Task: estimate the ML-r2SCAN meta-GGA result for Rh₈Pt₁₂Ga₂₀Pr₁₅ in Immm (remark: 4f levels left out).
Answer: estimated band gap 0.00 eV